Estimates, from a fitted model

# ML-estimated lattice thermal conductivity [W/(m K)]
Sr3AlP3 is 1.87
PrZn3(RuO3)4 is 5.5